Values estimated by a neural network for possibly hypothetical materials

Q: What does ML-r2SCAN+rVV10 give for Na8Sb2Te (space group Immm)?
A: The E(VB) − E(VB−1) is 0.015 eV.